Machine-learning estimates, not calculations

Q: What does estimated HSE give for K on C's site next to interstitial vanadium (V, which isn't a vacancy) in 4H-SiC (space group P63mc)?
A: The binding energy for (K(C)–vanadium(i))^{•} from K(C)^{×} + vanadium(i)^{•} (positive if bound) is 2.96 eV.

Task: estimate the ML-predicted HSE06 result for an extra, interstitial O atom beside a Cu atom occupying a Hf site in monoclinic HfO2.
Answer: binding energy of the complex formed via Cu_Hf(-3) + O_i(-2) → Cu_Hf–O_i(-5) -0.62 eV

Q: What does ML-estimated HSE06 give for the F_i-F_i pair in β-Ga2O3?
A: The equilibrium binding energy at mid-gap is 0.06 eV.

Q: What does ML-predicted HSE06 give for the As_Al-Li_i complex in α-Al2O3 (space group R-3c)?
A: The defect-pair binding energy for As_Al(-2) + Li_i(+1) → As_Al–Li_i(-1) is 1.59 eV.